Compound, Space group, System, Functional, Remark, Result
Mg2Ga2Se5 homobilayer, -, -, ML-r2SCAN+rVV10, this method failed a lab check, work of adhesion 0.25 J m⁻²
CeGa3, Pm-3m, (111) surface, ML-RPBE, -, OH adsorption energy (RPBE) -1.1 eV
In0.75Ga0.25P/Ge on InP(001), -, -, ML-HSE06 + spin-orbit coupling, this method failed a lab check, CBO (Ge − In0.75Ga0.25P) -0.2 eV
Si7H8O10, I-42d, -, ML-r2SCAN, -, effective hole mass 10 m_e